Properties predicted by machine learning for materials that may not exist (not first-principles results):

Crystal & Symmetry & System & Method & Migration barrier [eV] \\
\hline
trigonal MnAuNbS₄ & P3m1, trigonal & V_Nb migration, path: the easiest & ML-r2SCAN+rVV10 on a learned potential's paths & 1.8 \\
tetragonal Co₂SiO₄ & I4₁/amd, tetragonal & Oᵢ diffusion, ion charge: -2, path: the easiest & ML-r2SCAN+U on a learned potential's paths & 0.5 \\
cubic ScMnRh₂ & Fm-3m, cubic & V_Mn migration, path: the easiest & ML-r2SCAN on a learned potential's paths & 1.4 \\
RbBi(SeO4)2 & P-3 & Se migration by the vacancy mechanism, charge: 1, path: the easiest & ML-HSE06 on a learned potential's paths & 1.6 \\
HgTe & F-43m & Hg migration by the vacancy mechanism, charge: 2, path: the easiest & ML-r2SCAN+rVV10 on a learned potential's paths & 0.9 \\
tetragonal MgGeSb₂ & I-42d, tetragonal & Mgᵢ diffusion, ion charge: 2, path: the easiest & ML-HSE06 on a learned potential's paths & 0.4 \\
hexagonal InSiTe₃ & P6₃/mcm, hexagonal & Siᵢ diffusion, ion charge: 3, path: the easiest & ML-r2SCAN on a learned potential's paths & 0.7 \\
monoclinic CaLa₂B₁₀O₁₉ & C2, monoclinic & V_Ca migration, ion charge: 2, path: the easiest & ML-HSE06 on a learned potential's paths & 3.4 \\
tetragonal ordered Mg₀.₅Zn₀.₅Te & P-4m2, tetragonal & Znᵢ diffusion, ion charge: 2, path: the easiest & ML-HSE06 on a learned potential's paths & 0.5 \\
hexagonal TiIr₇ & P-6m2, hexagonal & V_Ir migration, path: the easiest & ML-r2SCAN on a learned potential's paths & 2.5 \\
tetragonal CaMg₃Ti₄O₁₂ & P4mm, tetragonal & V_Mg migration, ion charge: 2, path: the easiest & ML-r2SCAN on a learned potential's paths & 2.1 \\
orthorhombic NbSbO₄ & Pnna, orthorhombic & V_Sb migration, ion charge: 3, path: the easiest & ML-r2SCAN on a learned potential's paths & 1.7 \\
rhombohedral Zr₂CBi₂ & R-3m, rhombohedral & Zrᵢ diffusion, path: the easiest & ML-r2SCAN on a learned potential's paths & 1.1 \\
tetragonal MgZn₂Ag₆Ge₃S₁₂ & P4₂nm, tetragonal & V_Ag migration, ion charge: 1, path: the easiest & ML-HSE06 on a learned potential's paths & 0.5 \\
Al2(SiN2)3 & R-3c & Al migration by the vacancy mechanism, charge: 3, path: the easiest & ML-HSE06 on a learned potential's paths & 1.9 \\
cubic In₇ScP₈ & F-43m, cubic & Scᵢ diffusion, ion charge: 3, path: the easiest & ML-r2SCAN on a learned potential's paths & 1.5 \\
TiZrO4 & P21 & O migration by the vacancy mechanism, charge: -2, path: the easiest & ML-HSE06 on a learned potential's paths & 0.7 \\
CdAs4 & P21/c & Cd migration by the interstitial mechanism, charge: 2, path: the easiest & ML-HSE06 on a learned potential's paths & 0.4 \\
tetragonal Ra₇SrC₈O₂₄ & I4mm, tetragonal & V_Ra migration, ion charge: 2, path: the easiest & ML-HSE06 on a learned potential's paths & 1.2 \\
orthorhombic ordered TiSi₀.₅Sn₀.₅O₄ & Pmn2₁, orthorhombic & Tiᵢ diffusion, ion charge: 4, path: the easiest & ML-HSE06 on a learned potential's paths & 1.8 \\
trigonal V₂Si & P-3m1, trigonal & v_V migration, path: the easiest & ML-r2SCAN on a learned potential's paths & 1.0 \\
monoclinic Bi₂MgS₄ & C2/m, monoclinic & Sᵢ diffusion, path: the easiest & ML-r2SCAN on a learned potential's paths & 0.6 \\
monoclinic K₂Yb₇Dy₂SnPt & P2₁/m, monoclinic & V_Pt migration, path: the easiest & ML-r2SCAN on a learned potential's paths & 2.3 \\
trigonal Na₂CuGeS₄ & P3m1, trigonal & V_Na migration, ion charge: 1, path: the easiest & ML-HSE06 on a learned potential's paths & 0.4 \\
cubic LaAlO₃ & Pm-3m, cubic & V_La migration, ion charge: 3, path: the easiest & ML-HSE06 on a learned potential's paths & 4.9 \\
CaAl4O7 & C2/c & Ca migration by the vacancy mechanism, charge: 2, path: the easiest & ML-r2SCAN on a learned potential's paths & 3.1 \\
orthorhombic Al₂SnS₄ & Cccm, orthorhombic & V_Al migration, ion charge: 2, path: the easiest & ML-r2SCAN+rVV10 on a learned potential's paths & 1.1 \\
orthorhombic CaNiBr₄ & Cmc2₁, orthorhombic & V_Ca migration, ion charge: 2, path: the easiest & ML-HSE06 on a learned potential's paths & 0.8 \\
cubic Ti₇TaB₈ & Fm-3m, cubic & V_B migration, path: the easiest & ML-r2SCAN on a learned potential's paths & 2.9 \\
tetragonal ordered Ga₀.₅In₀.₅As & P-4m2, tetragonal & Inᵢ diffusion, ion charge: 3, path: the easiest & ML-r2SCAN on a learned potential's paths & 0.7 \\
cubic Mn & Pm-3n, cubic & V_Mn migration, path: the easiest & ML-r2SCAN on a learned potential's paths & 0.7 \\
tetragonal ordered Ga₀.₅Al₀.₅P & P-4m2, tetragonal & Alᵢ diffusion, ion charge: 3, path: the easiest & ML-HSE06 on a learned potential's paths & 1.3 \\